# Values estimated by a neural network (not first-principles results)

ML-HSE06 run on AgBi2CuO2Se2 [P-4m2], Ag on Cu's site (remark: further charges may be stable) finished: (+/0) defect level below the bottom of the conduction band = 0.78 eV
ML-HSE06 run on SnC [P3m1], missing carbon atom (remark: further charges may be stable) finished: (+/0) defect level below the bottom of the conduction band = 0.38 eV
ML-r2SCAN+rVV10 with HSE06 band edges run on Bi2Se3 [C2/m], bromine incorporated on the selenium sublattice (remark: further charges may be stable) finished: (+/0) defect level below the bottom of the conduction band = 0.00 eV
ML-HSE06 run on ZnInGaO4 [R3m], hydrogen incorporated on the oxygen sublattice (remark: further charges may be stable) finished: (+/0) defect level below the bottom of the conduction band = 0.01 eV
ML-HSE06 run on RbB4CN3 [Pccn], sulfur incorporated on the nitrogen sublattice (remark: further charges may be stable) finished: (+/0) defect level below the bottom of the conduction band = 0.35 eV
ML-DD-RSH-CAM run on wurtz-stannite Ag2CdSiS4, nitrogen incorporated on the sulfur sublattice (remark: further charges may be stable) finished: (+/0) defect level below the bottom of the conduction band = 2.37 eV
ML-DD-RSH-CAM run on LiSmS2 [I41/amd], fluorine incorporated on the sulfur sublattice (remark: further charges may be stable; 4f levels left out) finished: (+/0) defect level below the bottom of the conduction band = 0.09 eV
ML-DD-RSH-CAM run on alpha-PbO2-type MgF2, iron interstitial (remark: further charges may be stable) finished: (+/0) defect level below the bottom of the conduction band = 4.00 eV
ML-HSE06 run on wurtzite-stannite Cu2CdGeSe4, germanium-on-copper antisite (remark: further charges may be stable) finished: (+/0) defect level below the bottom of the conduction band = 0.03 eV
ML-r2SCAN with HSE06 band edges run on Ba3HfF10 [Cmcm], hydrogen incorporated on the fluorine sublattice (remark: further charges may be stable) finished: (+/0) defect level below the bottom of the conduction band = 4.81 eV
ML-HSE06 run on K2AgSb [Cmcm], gallium incorporated on the potassium sublattice (remark: further charges may be stable) finished: (+/0) defect level below the bottom of the conduction band = 1.17 eV
ML-HSE06 run on Li4SrP2 [R-3m], ytterbium incorporated on the lithium sublattice (remark: further charges may be stable) finished: (+/0) defect level below the bottom of the conduction band = 0.07 eV